W₂Al₁₇ (R-3m, #166) by ML-r²SCAN → bare conduction-electron plasma energy E_p 3.35 eV
VCuBi (F-43m, #216) by ML-r²SCAN → bare conduction-electron plasma energy E_p 2.70 eV
Sn₄BiTe₆O₆ (R-3m, #166) by ML-r2SCAN+U → bare conduction-electron plasma energy E_p 2.27 eV
Mg3CuAg2Sn3 (P-62m) by ML-r²SCAN → bare conduction-electron plasma energy E_p 5.62 eV
Ca₂MgMn (P4/mmm, #123) by ML-r²SCAN → bare conduction-electron plasma energy E_p 4.04 eV
Hg₄InBiSb₂ (I4/mmm, #139) by ML-r²SCAN → bare conduction-electron plasma energy E_p 6.76 eV
Ag2Si5 (C2/c) by ML-r²SCAN → bare conduction-electron plasma energy E_p 2.54 eV
Sc4CoCu2In (R-3m) by ML-r²SCAN → bare conduction-electron plasma energy E_p 3.15 eV